# ML estimates for materials that may not exist (not calculations)

With ML-r2SCAN+rVV10, we obtain for the cadmium (0001)/1L-phosphorene junction a unrelaxed work of separation of 0.54 J/m².
With ML-DFT (r2SCAN), we obtain for Nd7Sc2ZnCo28B34 (P42/n, tetragonal) a mean linear thermal expansion at 300 K of 7.3 ppm/K.
With ML-r2SCAN+rVV10 with HSE06 band edges, we obtain for I41/amd Mo2N(001) on P4/nmm BaHfN2(001), fit 2 (remark: this method failed a lab check) an electron barrier of 0.84 eV.
With ML-r2SCANh, we obtain for Sr4ZnWO8 (P1, triclinic) a static dielectric constant of 21.8.